Surrogate-model predictions

Q: What does surrogate HSE06 give for the O_i–Sc_Si center in quartz (silica) (space group P3_221) (remark: shallow levels aren't counted)?
A: The transition level below conduction band (+1/0) is 6.59 eV.

Task: estimate the ML-estimated HSE06 result for the Na_i–Fe_i center in monoclinic hafnium oxide.
Answer: binding energy (positive if they attract) (Fe_i(-1) + Na_i(+1) → Fe_i–Na_i(0)) 0.49 eV

Task: estimate the estimated HSE06 result for the Ti_C–Al_Si center in 4H-silicon carbide (space group P6_3mc).
Answer: binding energy (positive if they attract) (Al_Si(-1) + Ti_C(+2) → Al_Si–Ti_C(+1)) 1.52 eV

Q: What does surrogate HSE06 give for the Te_Ge–Al_Ge center in germanium?
A: The binding energy (positive if they attract) (Fermi level at the valence band's top) is 0.84 eV.